Estimates for ideal, clean interfaces

| Crystal | Theory | Remark | Result |
|---|---|---|---|
| Cu₃NbS₄(100)/Cu₂HgGeS₄(001) | ML-predicted r2SCAN+rVV10 | - | work of separation per unit area 0.98 J/m² |
| LaSb(100)/YPt₂(111) | ML-predicted r2SCAN+rVV10 | - | work of separation per unit area 2.02 J/m² |
| TaSi₂(0001)/NbGe₂(0001) | ML-predicted r2SCAN+rVV10 | - | work of separation per unit area 4.8 J/m² |
| Ni(001) on Ta2Si(101) (CuAl2 structure) | ML-predicted r2SCAN+rVV10 | this method has passed no lab check, and failed one on pairs that react | interface separation energy 4.86 J/m² |
| Cu₃Au(111)/corundum-structured In₂O₃(112̄0) | ML-predicted r2SCAN+rVV10 | this method failed a lab check: a work of adhesion's change between two substrates | interface separation energy 1.29 J/m² |
| Sr₂SnS₄(010)/ScBO₃(101̄4) | ML-predicted r2SCAN+rVV10 | - | work of separation per unit area 0.54 J/m² |
| Al(001) on YB-ended YB2(11−21) (aluminium diboride structure) | ML-predicted r2SCAN+rVV10 | this method has passed no lab check, and failed one on pairs that react | interface separation energy 2.51 J/m² |
| NbIr(101)/Zr₂InN(0001) | ML-predicted r2SCAN+rVV10 | - | work of separation per unit area 4.67 J/m² |
| Ho(101̄0)/BaO₂(110) | ML-predicted r2SCAN+rVV10 | this method failed a lab check: work of separation | work of separation per unit area 4.34 J/m² |
| Fm-3m YB12(110) on P-31m BaSb2O6(10-11) | ML-predicted r2SCAN+rVV10 | this method failed a lab check: work of separation | work of separation per unit area 2.53 J/m² |
| hexagonal GaN(101̄0)/rhombohedral LaAlO₃(0001) | ML-predicted r2SCAN+rVV10 | - | work of separation per unit area 1.7 J/m² |
| δ-NbN(100)/SrHg(110) | ML-predicted r2SCAN+rVV10 | - | work of separation per unit area 1.26 J/m² |
| hexagonal La(0001)/ErMg(110) | ML-predicted r2SCAN+rVV10 | - | work of separation per unit area 1.86 J/m² |
| Y₂C(0001)/KCl(100) | ML-predicted r2SCAN+rVV10 | this method failed a lab check: work of separation | work of separation per unit area 0.28 J/m² |
| K(111)/Na₂Se(111) | ML-predicted r2SCAN+rVV10 | this method failed a lab check: work of separation | work of separation per unit area 0.23 J/m² |
| Ni₅Ge₃(110)/NaN₃(011̄2) | ML-predicted r2SCAN+rVV10 | this method failed a lab check: work of separation | work of separation per unit area 0.74 J/m² |
| HoRh(110)/ThNi₂(101̄1) | ML-predicted r2SCAN+rVV10 | - | work of separation per unit area 2.78 J/m² |
| Fm-3m ThN(100) on P42/mnm SnO2(100) | ML-predicted r2SCAN+rVV10 | this method failed a lab check: work of separation | work of separation per unit area 3.8 J/m² |
| Cr₃C₂(101)/Ni₂In₃(101̄0) | ML-predicted r2SCAN+rVV10 | - | work of separation per unit area 3.01 J/m² |
| Sn(100)/IrO₂(110) | ML-predicted r2SCAN+rVV10 | this method has passed no lab check, and failed one on pairs that react | interface separation energy 2.16 J/m² |
| CoSi(100)/NdTe(100) | ML-predicted r2SCAN+rVV10 | - | work of separation per unit area 2.2 J/m² |
| Ti₂O₃(112̄0)/PtSn(101̄1) | ML-predicted r2SCAN+rVV10 | - | work of separation per unit area 1.58 J/m² |
| Au(001)/tetragonal zirconia-structured HfO₂(101) | ML-predicted r2SCAN+rVV10 | this method failed a lab check: a work of adhesion's change between two substrates | interface separation energy 0.82 J/m² |
| Nb₂B₃(010)/HfRu(111) | ML-predicted r2SCAN+rVV10 | - | work of separation per unit area 4.41 J/m² |